Machine-learning estimates, not calculations

Q: What does ML-predicted HSE06 give for interstitial Fe as a nearest neighbour of the Ga-on-Zn substitution in B4 ZnO?
A: The binding energy of the +2 complex is -0.6 eV.

Q: What does surrogate HSE06 give for Co migration by the interstitial mechanism in LaAlO3 (R-3c) (rhombohedral, charge +2)?
A: The migration barrier is 2.37 eV.

Q: What does estimated HSE06 give for molybdenum at a gallium site paired with a Ta_Ga substitution in β-Ga2O3 (remark: shallow levels aren't counted)?
A: The charge transition level (+2/+1) below the conduction band minimum is 0.97 eV.

Q: What does ML-estimated HSE06 give for Ge occupying one Ga site directly beside the H_i defect in CuAu-I ordered InGaAs2 (P-4m2) (an ordered alloy)?
A: The binding energy when E_F lies at mid-gap is -0.31 eV.

Q: What does ML-estimated HSE06 give for a single C atom replacing O with Si on the Zr sublattice as its nearest neighbour in Hf0.5Zr0.5O2 in hafnia's polar orthorhombic form, with Hf and Zr in alternate (001) planes?
A: The energy released by the reaction C_O(+4) + Si_Zr(0) → C_O–Si_Zr(+4) is 2.94 eV.

Q: What does surrogate HSE06 give for an interstitial H atom next to As substituting for Se in bulk 2H-WSe2?
A: The binding energy for E_F pinned at the conduction band's bottom is 0.88 eV.

Q: What does estimated HSE06 give for the nearest-neighbour configuration of Ge on the Ga sublattice and an extra Be atom between lattice sites in zinc-blende GaAs?
A: The charge-neutral pair binding energy is 0.27 eV.

Q: What does ML-estimated HSE06 give for the Ba_Y-Sr_Y complex in bixbyite Y2O3?
A: The defect-pair binding energy for Ba_Y(0) + Sr_Y(-1) → Ba_Y–Sr_Y(-1) is 0.2 eV.

Q: What does ML-predicted HSE06 give for Ba on Hf's site next to interstitial Cr in baddeleyite-type HfO2 (remark: shallow levels aren't counted)?
A: The ε(+2/+1) measured down from the conduction band edge is 4.12 eV.

Q: What does ML-HSE06 give for substitutional As on the C sublattice paired with B on the Si site in 4H-SiC?
A: The neutral complex dissociation energy is 4.42 eV.

Task: estimate the ML-predicted HSE06 result for F on the O site paired with a Ti atom occupying a Sn site in rutile SnO2.
Answer: binding energy (positive if they attract) (Fermi level at the conduction band's bottom) 0.26 eV

Task: estimate the ML-estimated HSE06 result for Nb replacing a Ga atom paired with a V_P vacancy in cubic GaP.
Answer: energy released by the reaction Nb_Ga(0) + v_P(-1) → Nb_Ga–v_P(-1) 1.4 eV

Q: What does ML-predicted r2SCAN give for Zr on interstitial sites in the +4 charge state in zinc-blende ZnS?
A: The hopping barrier for long-range diffusion is 1.88 eV.

Task: estimate the ML-HSE06 result for a complex of hydrogen on the germanium site and a Li_i interstitial in diamond-cubic Ge.
Answer: pair binding energy (H_Ge(-3) + Li_i(+1) → H_Ge–Li_i(-2)) 1.02 eV

Q: What does ML-estimated HSE06 give for carbon substituting for aluminum beside substitutional silver on the aluminum sublattice in α-Al2O3 (R-3c) (remark: shallow levels aren't counted)?
A: The thermodynamic -1/-2 level above the valence band is 5.63 eV.

Q: What does surrogate HSE06 give for molybdenum substituting for silicon next to a Nb_Si substitution in hafnon, HfSiO4 (remark: shallow levels aren't counted)?
A: The ε(+1/0) − E_V is 4.42 eV.

Task: estimate the ML-estimated HSE06 result for the C_Mo-Mg_Mo complex in 2H-MoS2 (P63/mmc).
Answer: binding energy (attraction positive) for C_Mo(-1) + Mg_Mo(-2) → C_Mo–Mg_Mo(-3) 0.32 eV

Q: What does surrogate HSE06 give for the Au_Si-Cl_i complex in silicon (remark: shallow levels aren't counted)?
A: The energy of the +1/0 transition above the valence band top is 0.28 eV.

Task: estimate the ML-estimated HSE06 result for Be on In's site next to Mo on In's site in bixbyite In2O3 (Ia-3) (remark: shallow levels aren't counted).
Answer: position of the +2/+1 level above the VBM 2.06 eV

Task: estimate the ML-estimated HSE06 result for an O_i interstitial beside Lu substituting for Ge in zinc-blende SiGe (F-43m) (an ordered alloy) (remark: shallow levels aren't counted).
Answer: ε(0/-1) measured down from the conduction band edge 0.64 eV

Q: What does surrogate HSE06 give for an interstitial vanadium atom adjacent to a S-for-N substitution in sinoite (N2OSi2) (remark: shallow levels aren't counted)?
A: The transition level ε(2+/1+) measured from the VBM is 3.18 eV.

Q: What does surrogate HSE06 give for the Be_B-Lu_B complex in cubic BAs (F-43m)?
A: The binding energy for all-neutral constituents is 0.32 eV.

Q: What does ML-r2SCAN give for Se atom at an interstitial site carrying total charge 0 in ZrO2 (monoclinic)?
A: The migration energy is 1.97 eV.

Task: estimate the surrogate HSE06 result for Mo on W's site next to Re on W's site in tungstenite (WS2) (P63/mmc) (remark: shallow levels aren't counted).
Answer: E(0/-1) − E_VBM 1.51 eV

Q: What does ML-r2SCAN give for Ga_N bound to a nearest-neighbour N vacancy in ZrN (Fm-3m) (rock-salt)?
A: The migration enthalpy is 3.69 eV.

Q: What does ML-estimated HSE06 give for the Si_Al-K_i complex in wurtzite AlN (P63mc)?
A: The binding energy with the Fermi level at the conduction band's bottom is 1.33 eV.

Q: What does ML-r2SCAN give for interstitial Te with charge 0 in rutile TiO2?
A: The migration enthalpy is 1.09 eV.

Task: estimate the ML-r2SCAN result for Hf atom at an interstitial site carrying total charge +1 in InP (F-43m) (zinc-blende).
Answer: activation energy for migration 1.46 eV

Q: What does ML-predicted HSE06 give for Ca at a Si site paired with Zn on the Si site in α-quartz SiO2?
A: The fixed-charge binding energy (q = 0) is 2.95 eV.

Q: What does estimated HSE06 give for C substituting for Te next to Ge in place of one Zn atom in ZnTe (F-43m)?
A: The binding energy (positive if they attract) (C_Te(-2) + Ge_Zn(0) → C_Te–Ge_Zn(-2)) is 0.32 eV.

Q: What does estimated HSE06 give for Cd on Sc's site next to Zr on Sc's site in bixbyite Sc2O3 (remark: shallow levels aren't counted)?
A: The (+1/0) level measured from the valence band maximum is 0.76 eV.

Task: estimate the estimated r2SCAN result for vanadium hopping between interstitial positions in aluminium arsenide (AlAs) (2+ charge state).
Answer: migration barrier 1.62 eV